Estimates from a network trained on simulations for real and hypothetical materials.

Task: estimate the ML-r2SCAN result for CaBiZnVO6 (R-3m).
Answer: electron effective mass m* 2.2 mₑ

Q: What does ML-r2SCAN+rVV10 give for C$_{11}$H$_{12}$N$_2$O$_9$ (#2)?
A: The electron effective mass m* is 6 mₑ.

Q: What does ML-r2SCAN+U give for AlLiNa$_2$O$_4$ (#10)?
A: The electron effective mass m* is 1.0 mₑ.

Task: estimate the ML-r2SCAN result for RbCd(OCN)3 (P21/c).
Answer: electron effective mass m* 2.4 mₑ

Task: estimate the ML-r2SCAN+rVV10 result for Ba$_2$FeSe$_5$Th (#62).
Answer: electron effective mass m* 6 mₑ

Task: estimate the ML-r2SCAN+rVV10 result for Bi$_8$Ge$_7$NbTe$_{20}$ (#8).
Answer: electron effective mass m* 0.6 mₑ

Task: estimate the ML-r2SCAN result for HfHgLiO$_{13}$V$_4$ (#2).
Answer: electron effective mass m* 5 mₑ

Task: estimate the ML-r2SCAN+rVV10 result for InOSeY (#187).
Answer: electron effective mass m* 0.4 mₑ

Task: estimate the ML-r2SCAN result for NaO$_{12}$SbTe$_3$ (#3).
Answer: electron effective mass m* 0.4 mₑ

Task: estimate the ML-r2SCAN+rVV10 result for LiPaSe$_4$Tl$_2$ (#10).
Answer: electron effective mass m* 5 mₑ

Task: estimate the ML-r2SCAN result for Ca2Ag5F12 (P-1).
Answer: electron effective mass m* 13 mₑ

Task: estimate the ML-r2SCAN result for KCd2F5 (Immm).
Answer: electron effective mass m* 0.5 mₑ